Surrogate-model predictions for possibly hypothetical materials

ML-DFT (r2SCAN) run on amorphous Al2O3/crystalline Re3Ti interface (remark: a learned potential made the glass; this method failed a lab check) finished: effective work function (EWF) = 4.45 eV
ML-DFT (r2SCAN) run on amorphous HfSiO4/Pt3Si interface (remark: a learned potential made the glass; this method failed a lab check) finished: effective work function (EWF) = 5.17 eV
ML-DFT (r2SCAN) run on amorphous ZrO2/Au3La interface, with 2 O/nm² at the interface (remark: a learned potential made the glass; this method failed a lab check) finished: effective work function (EWF) = 4.03 eV
ML-DFT (r2SCAN) run on HfTa on amorphous ZrO2 (remark: a learned potential made the glass; this method failed a lab check) finished: effective work function (EWF) = 3.75 eV
ML-DFT (r2SCAN) run on Ru3Hf on amorphous HfSiO4 with 4.5 O/nm² between them (remark: a learned potential made the glass; this method failed a lab check) finished: effective work function (EWF) = 4.75 eV
ML-DFT (r2SCAN) run on amorphous HfSiO4/crystalline TaFeC2 interface, with 7 O/nm² at the interface (remark: a learned potential made the glass; this method failed a lab check) finished: effective work function (EWF) = 4.58 eV
ML-DFT (r2SCAN) run on amorphous Al2O3/crystalline NbTa interface, with 4.5 O/nm² at the interface (remark: a learned potential made the glass; this method failed a lab check) finished: effective work function (EWF) = 4.06 eV
ML-DFT (r2SCAN) run on amorphous HfSiO4/Re3Os interface (remark: a learned potential made the glass; this method failed a lab check) finished: effective work function (EWF) = 4.51 eV